Provenance: each value below was estimated by a machine-learned model emulating the named method, and none was calculated or measured. Some random noise has been added.

What does surrogate DFT (r2SCAN) give for the segregation energy per atom (most stable interface position minus a position inside the semiconductor) of substitutional P where platinum meets germanium (111) (remark: an idealized interface)? about -1.1 eV.
Property: binding energy (positive if they attract) (between neutral defects); system: the (Se(O)–Sᵢ) defect complex in monoclinic ZrO₂; surrogate hybrid DFT (HSE06) value: 0.4 eV.
Note on an overlayer of gold (111) on Re-ended rhenium diboride (0001) with 3.9 atoms/nm² of S at the buried interface (remark: not checked against measurements): impurity-modified work of separation with surrogate DFT (r2SCAN) is 0.8 J/m².
For the vanadium interstitial held at a complex of one vacancy and two Se on adjoining lattice sites in diamond cubic elemental silicon (#227), the neutral-interstitial binding energy at the surrogate hybrid DFT (HSE06) level of theory is 2.0 eV.
Entry for interstitial Cr next to interstitial Na in diamond-cubic Ge (Fd-3m): surrogate hybrid DFT (HSE06) binding energy E$_b$ (neutral pair from neutral constituents, energy released on pairing) = 0.91 eV.
Estimated relaxed adhesion energy (work per area to split the interface, minimized over which surface keeps the impurity) for the copper (001)/Al-ended vanadium aluminum carbide (0001) stack with 5.0e14 P atoms per square centimetre between the layers (remark: not checked against measurements) (surrogate DFT (r2SCAN)): 1.57 J/m².
For silver (111) on rutile-structured titanium dioxide (110) with Mn at 7.8 atoms per nm² trapped beneath the film (remark: this method failed a lab check: a work of adhesion's change between two substrates), surrogate r2SCAN+rVV10 gives the relaxed interfacial work of separation as about 1.60 J/m².
Turning to a single Au interstitial attached to the vacancy-centred Ge3V cluster in diamond cubic elemental silicon (Fd-3m), the surrogate hybrid DFT (HSE06) sequential binding energy (energy with which the preformed neutral cluster holds one further neutral interstitial) amounts to 5.3 eV.
We consider the indium (101)/Al-ended aluminum diboride (0001) interface after the addition of 7.2 S atoms per square nanometre (remark: not checked against measurements), for which the surrogate DFT (r2SCAN) relaxed work of separation (impurity left on the energetically preferred surface) is about 0.2 J/m².
For zinc gallate (001) covered first with 1/2 ML of F and then with CuPd (110) (remark: not checked against measurements), the work of separation (relaxed, with the impurity staying on whichever surface gives the lower energy) expected from surrogate DFT (r2SCAN) is 1.11 J/m².
With the surrogate hybrid DFT (HSE06) functional, the pair binding energy (> 0 is attractive) for neutral pair from neutral constituents for the S–Li complex (S_As–Li_B) in cubic BAs (#216) works out to 2.7 eV.
Next is the Ag interstitial next to Ba at a substitutional site in diamond-cubic Ge, where surrogate hybrid DFT (HSE06) puts the binding energy (positive if they attract) (between neutral defects) at about 2.4 eV.
Within the surrogate hybrid DFT (HSE06) approximation, the binding energy (positive if bound) for neutral pair from neutral constituents for a defect pair of silver in an interstitial position and a substitutional tellurium dopant (Ag(i)–Te(Ge)) in diamond-cubic germanium takes the value about 0.5 eV.
Density functional theory with surrogate hybrid DFT (HSE06) puts the binding energy (positive if they attract) (between neutral defects) for a complex of the sulfur vacancy and tellurium replacing sulfur in zinc-blende ZnS (F-43m) at 0.9 eV.
Method: surrogate hybrid DFT (HSE06); property: binding energy E_b for neutral pair from neutral constituents (positive if bound); structure: a pair made of yttrium on a lattice site and oxygen on a lattice site (YGe–OGe) in diamond-cubic germanium (No. 227); value: about 3.7 eV.
